amorphous Ta89Pb11 oxide by ML-DFT-r2SCAN (remark: a learned potential made the glass) -> static dielectric constant ε$_{0}$ 19.8